# Predictions of a model fitted to DFT (not calculations)

Compound, Symmetry, System, Functional, Remark, Result
rhombohedral AuBi(BO3)2, R-3, 300 K, ML-r2SCAN meta-GGA, -, lattice thermal diffusivity (D_lat) 1.19 mm²/s
C5H12Cl3Cu2N, P-1, -, ML-r²SCAN+rVV10, -, elastic constant C44 7.5 GPa
rhombohedral Ba4CeS6, R-3c, -, ML-r²SCAN+rVV10, -, hole effective mass along c 2.88 m_0
Th9MoW2N18, P21, -, ML-r²SCAN with spin–orbit coupling, -, energy separation of the spin-split valence bands 21.72 meV
orthorhombic CaY2Si4O12, Cmme, -, ML-r2SCAN meta-GGA, -, ω_max 1171 cm⁻¹
trigonal Fe4Sn(BO3)4(SeO4)2, P-3, -, ML-r²SCAN+U+rVV10, -, net spin moment 0.000 μB per atom
monoclinic zinc pyrophosphate, Cc, -, ML-GW (G₀W₀@r²SCAN), -, estimated minimum direct band gap with spin-orbit coupling 7.66 eV
tetragonal Ag2NiVSe4, P-42m, -, ML-HSE06 hybrid DFT, -, estimated smallest valence-to-conduction band separation at the same k-point 1.39 eV
orthorhombic Ba16GaSi3Pd2, Amm2, -, ML-r2SCAN meta-GGA, -, 550 nm reflectance 44.2 %
Sc2MgMn, P4/mmm, -, ML-r2SCAN meta-GGA, -, modulus of elasticity 78 GPa
Sr2CoNi2F10, P-1, -, ML-r²SCAN+U, -, MFA critical temperature T_c 16.5 K
tetragonal Ni2CuSi2O7, P-42_1m, -, ML-r²SCAN shifted to the HSE06 gap, -, real refractive index (589 nm) 1.83
hexagonal Ca6GaN5, P6_3/mcm, -, ML-r²SCAN shifted to the HSE06 gap, -, zero-frequency electronic birefringence Δn(0) 0.141
rhombohedral Mn5Be6Fe3B2As12, R3m, -, ML-r2SCAN meta-GGA, -, 550 nm reflectance 42.5 %
tetragonal TiCoW2C, P4/mmm, -, ML-r2SCAN meta-GGA, -, smallest eigenvalue of the unscreened plasma frequency tensor 3.48 eV
orthorhombic Cs2PtO3, Fddd, 300 K, ML-r2SCAN meta-GGA, -, 4ph percentage of the scattering rate of heat-carrying modes 15.8
NaLi2LaP2, P-3m1, -, ML-r²SCAN shifted to the HSE06 gap with spin–orbit coupling, -, absorption coefficient at 589 nm from direct transitions 21.0 per μm
hexagonal ordered Ta0.5Nb0.5Te2, P-6m2, -, ML-r²SCAN+rVV10, -, interband part of Im ε(ω) at a photon energy of 2 eV 7.1
tetragonal BaPdZnAg2(1 0 0) surface, P4/mmm, -, ML-r2SCAN meta-GGA, -, mean tensile surface stress (τ_11 + τ_22)/2 0.50 N/m
monoclinic CaTi4WO10, P2/m, -, ML-r²SCAN with spin–orbit coupling, -, r2SCAN E_g w/ SOC 0.31 eV
CsScTe4, P4/nbm, -, ML-r²SCAN+rVV10, -, phonon free energy F_ph(298 K) -65 meV/atom
tetragonal Pd5AuTe, P4/mmm, -, ML-r2SCAN meta-GGA, -, DOS(E_F) 0.451 per eV per atom
monoclinic scandium chromite, P2_1/m, -, ML-r²SCAN+U shifted to the HSE06 gap, -, energy at which direct absorption first reaches 10 per micrometre 5.08 eV
rhombohedral Rb3DyAs2O8, R-3, -, ML-r²SCAN with spin–orbit coupling, 4f levels left out, r2SCAN E_g w/ SOC 4.75 eV
Ta3Al, P4/mmm, -, ML-r2SCAN meta-GGA, -, elastic constant C44 109.0 GPa
MnPd2Cu, P4/mmm, -, ML-r2SCAN meta-GGA, -, DOS(E_F) 0.258 per eV per atom
"ZrRh3(100) (Pm-3m) deposited on MnGa(110) (P4/mmm), lattice match 3", -, -, ML-r²SCAN+rVV10, -, Φ(ZrRh3) − Φ(MnGa) 0.47 eV
rhombohedral KGdSe2, R-3m, -, ML-r²SCAN+rVV10, -, specific heat c_v at 298 K 0.272 J g⁻¹ K⁻¹
hexagonal Ru2ZnC, P6_3/mmc, -, ML-r2SCAN meta-GGA, -, interband part of Im ε(ω) at a photon energy of 1 eV 27.0
cubic Cr4SnS8, F-43m, -, ML-r²SCAN+rVV10, -, Debye temperature from the mean phonon frequency 472 K
tetragonal Y3Rh2Mg2N3, I4/mmm, -, ML-r2SCAN meta-GGA, -, small-sphere absorption in water over the 400–700 nm range 22.7 μm²/μm³
hexagonal Ta2Pd5Ir5, P6_3/mmc, -, ML-r2SCAN meta-GGA, -, dielectric loss factor ε″ at 633 nm wavelength 31.5